Compound	Symmetry	Case	Method	Remark	Result
Cs3RbS2	Ibam	-	ML-r²SCAN+rVV10	-	E_form -1.23 eV/atom
ZnInSnAs3	C222	(011) surface	ML-r2SCAN	-	ionization potential (IP) 5.05 eV
In0.1875Al0.8125As0.1875Sb0.8125/AlAs0.125Sb0.875 on GaSb(110)	-	-	ML-HSE06 + SOC	this method failed a lab check	CBO (AlAs0.125Sb0.875 relative to In0.1875Al0.8125As0.1875Sb0.8125) 0.01 eV
monoclinic Er4Co4Si10PdRh7	C2/c, no. 15	-	ML-r2SCAN	-	E_form -0.94 eV/atom